Surrogate-model predictions

cubic Y2O3 (Ia-3), interstitial Co next to interstitial H
functional: ML-estimated HSE
remark: shallow levels aren't counted
charge-state transition level (2+/0) referenced to the VBM: 3.14 eV

beta-Si$_3$N$_4$, (Hf$_{\mathrm{Si}}$–Sr$_{\mathrm{Si}}$) defect complex
functional: estimated HSE
complex binding energy (isolated defects minus complex) for (Hf$_{\mathrm{Si}}$–Sr$_{\mathrm{Si}}$) (q = -1) formed from Hf$_{\mathrm{Si}}$ (q = 0) + Sr$_{\mathrm{Si}}$ (q = -1): 0.44 eV